Machine-learning estimates, not calculations

Q: What does ML-hybrid DFT (HSE06) give for a substitutional K impurity at the C site next to a substitutional S impurity at the C site (KC–SC) in 4H-silicon carbide?
A: The binding energy (positive if they attract) (between neutral defects) is 3.61 eV.

Task: estimate the surrogate hybrid DFT (HSE06) result for a substitutional Fe impurity at the Hf site next to a substitutional La impurity at the Hf site (FeHf–LaHf) in ferroelectric orthorhombic hafnium oxide.
Answer: binding energy (positive if they attract) (Fe_Hf(+1) + La_Hf(0) → Fe_Hf–La_Hf(+1)) 0.55 eV